Approximate values from a learned model for materials that may not exist

compound	symmetry	theory	66 component of the elastic stiffness tensor in Voigt notation [GPa]
KPSe2S	Immm, #71	ML-r2SCAN+rVV10	5.1
Sr2PdZn3In4	P-4m2, #115	ML-DFT (r2SCAN)	20.6